Surrogate-model predictions for possibly hypothetical materials

ML-DD-RSH-CAM run on Si₃Ge₄ (space group P4̄3m), Sb dopant on a Ge site (remark: further charges may be stable) finished: (+1/0) donor level above the valence band = 0.97 eV
ML-r2SCAN with HSE06 band edges run on TlAlGeS3 (space group P21/m), Si on Al's site (remark: further charges may be stable) finished: (+1/0) donor level above the valence band = 0.93 eV
ML-DD-RSH-CAM run on SrZn₂O₃ (space group Immm), Al dopant on a Zn site (remark: further charges may be stable) finished: (+1/0) donor level above the valence band = 4.40 eV
ML-r2SCAN+rVV10 with HSE06 band edges run on Ca₃YCuS₅ (space group P2₁), H interstitial defect (remark: further charges may be stable) finished: (+1/0) donor level above the valence band = 1.32 eV
ML-r2SCAN with HSE06 band edges run on Hg₂TaN₃ (space group C2/m), Pm dopant on a Hg site (remark: further charges may be stable; 4f levels left out) finished: (+1/0) donor level above the valence band = 1.66 eV
ML-hybrid DFT (HSE06) run on LaScNi₂Bi₂ (space group P4̄m2), Sc vacancy (remark: further charges may be stable) finished: (+1/0) donor level above the valence band = 0.04 eV
ML-r2SCAN with HSE06 band edges run on Ca2LaNbO6 (space group R3), Eu on Ca's site (remark: further charges may be stable) finished: (+1/0) donor level above the valence band = 3.27 eV
ML-r2SCAN with HSE06 band edges run on LiAlGe (space group F-43m), Zr on Li's site (remark: further charges may be stable) finished: (+1/0) donor level above the valence band = 0.32 eV
ML-DD-RSH-CAM run on BaAs2 (space group Pc), Sn on As's site (remark: further charges may be stable) finished: (+1/0) donor level above the valence band = 0.19 eV
ML-hybrid DFT (HSE06) run on boron phosphide (space group P6₃mc), H interstitial defect (remark: further charges may be stable) finished: (+1/0) donor level above the valence band = 0.81 eV
ML-r2SCAN with HSE06 band edges run on Mg₆ZnHg₂Te₉ (space group Cc), Te-on-Zn antisite defect (remark: further charges may be stable) finished: (+1/0) donor level above the valence band = 0.63 eV
ML-r2SCAN with HSE06 band edges run on Ge2InGaO5 (space group Imma), Al on In's site (remark: further charges may be stable) finished: (+1/0) donor level above the valence band = 0.27 eV
ML-hybrid DFT (HSE06) run on RbKMnV₂O₇ (space group P4₂/mnm), Cl dopant on an O site (remark: further charges may be stable) finished: (+1/0) donor level above the valence band = 1.71 eV
ML-hybrid DFT (HSE06) run on Zr3SiO8 (space group P-1), interstitial O (remark: further charges may be stable) finished: (+1/0) donor level above the valence band = 1.14 eV
ML-r2SCAN with HSE06 band edges run on Sr₄Ta₂O₉ (space group P6₃/m), W dopant on a Ta site (remark: further charges may be stable) finished: (+1/0) donor level above the valence band = 4.16 eV
ML-hybrid DFT (HSE06) run on RbMg4P3 (space group R-3m), Rb on P's site (remark: further charges may be stable) finished: (+1/0) donor level above the valence band = 1.38 eV
ML-DD-RSH-CAM run on V₂Te₂O₉ (space group P2₁/c), Mo dopant on a vanadium site (remark: further charges may be stable) finished: (+1/0) donor level above the valence band = 2.12 eV
ML-r2SCAN+rVV10 with HSE06 band edges run on C₁₂H₁₅NO₄S (space group P1̄), S-on-O antisite defect (remark: further charges may be stable) finished: (+1/0) donor level above the valence band = 0.49 eV
ML-hybrid DFT (HSE06) run on AgInSeS (space group Cc), F dopant on a S site (remark: further charges may be stable) finished: (+1/0) donor level above the valence band = 1.22 eV
ML-r2SCAN with HSE06 band edges run on Sr₆TiO₈ (space group Fm3̄m), Ca dopant on a Sr site (remark: further charges may be stable) finished: (+1/0) donor level above the valence band = 0.76 eV
ML-hybrid DFT (HSE06) run on ordered Sc₂Se₀.₅S₂.₅ (space group C2/m), F dopant on a Se site (remark: further charges may be stable) finished: (+1/0) donor level above the valence band = 0.92 eV
ML-r2SCAN with HSE06 band edges run on SrMgSbF (space group P4/nmm), La dopant on a Sr site (remark: further charges may be stable) finished: (+1/0) donor level above the valence band = 1.62 eV
ML-r2SCAN+rVV10 with HSE06 band edges run on Cd5TeSe4 (space group I-4), Br on Se's site (remark: further charges may be stable) finished: (+1/0) donor level above the valence band = 1.45 eV
ML-DD-RSH-CAM run on gallium(III) arsenide (space group F4̄3m), Cr dopant on an As site (remark: further charges may be stable) finished: (+1/0) donor level above the valence band = 0.02 eV
ML-r2SCAN with HSE06 band edges run on SrCaSn (space group Pnma), Nd on Ca's site (remark: further charges may be stable; 4f levels left out) finished: (+1/0) donor level above the valence band = 0.66 eV
ML-r2SCAN with HSE06 band edges run on BaB2Se6 (space group Cmce), F on Se's site (remark: further charges may be stable) finished: (+1/0) donor level above the valence band = 0.82 eV
ML-r2SCAN+rVV10 with HSE06 band edges run on arsenic selenide (space group P2₁/c), Te dopant on an As site (remark: further charges may be stable) finished: (+1/0) donor level above the valence band = 1.12 eV
ML-hybrid DFT (HSE06) run on zinc gallate (space group Imma), F dopant on an O site (remark: further charges may be stable) finished: (+1/0) donor level above the valence band = 3.38 eV
ML-hybrid DFT (HSE06) run on Ga2O3 (space group C2/m), Sn on Ga's site (remark: further charges may be stable) finished: (+1/0) donor level above the valence band = 4.20 eV
ML-r2SCAN with HSE06 band edges run on BaCu3SbO5 (space group Immm), N on O's site (remark: further charges may be stable) finished: (+1/0) donor level above the valence band = 0.07 eV
ML-hybrid DFT (HSE06) run on HgMg7Te8 (space group F-43m), interstitial Mg (remark: further charges may be stable) finished: (+1/0) donor level above the valence band = 2.08 eV
ML-r2SCAN+rVV10 with HSE06 band edges run on Bi₂TeSe₂ (space group R3m), F dopant on a Se site (remark: further charges may be stable) finished: (+1/0) donor level above the valence band = 0.92 eV